Estimates, from a fitted model

For each compound: ML-estimated electronic dielectric constant; ML-estimated bulk modulus [GPa]; ML-estimated enthalpy of formation ΔH_f [eV/atom]
CuAs2F12 | 1.97 17.0 -2.14
Tm<sub>3</sub>MgCr<sub>5</sub>O<sub>13</sub> | 4.44 199 -3.04
ZrN<sub>0.85</sub>Cl<sub>0.15</sub>I | 6.2 38.7 -1.62
Sc<sub>2</sub>Si<sub>4</sub>O<sub>11</sub> | 2.79 85 -3.38
Sn2Sb2Te4S | 33.1 35.7 -0.28
TaInTeO<sub>6</sub> | 4.55 98 -2.08
lithium chlorate | 2.49 27.4 -0.78
Al0.92In0.08N | 4.31 197 -1.50
EuBe<sub>2</sub>N<sub>2</sub> | 6.4 119 -1.28
P<sub>0.096</sub>C<sub>0.544</sub>In<sub>0.13</sub>Ga<sub>0.23</sub>N | 3.41 41.1 0.01
Rb<sub>2</sub>SrC<sub>4</sub>O<sub>4</sub> | 2.77 36.9 -1.43
K2Ga6Fe3B2S16 | 5.0 39.1 -0.89
V<sub>0.8</sub>Ru<sub>0.2</sub>P<sub>2</sub>O<sub>7</sub> | 3.04 33.4 -2.36
Fe<sub>3</sub>K<sub>3</sub>N<sub>4</sub> | 6.2 52 -0.33
LiErS<sub>2</sub> | 5.1 53 -2.10
La<sub>4</sub>ZnCr<sub>2</sub>O<sub>13</sub> | 4.72 108 -2.90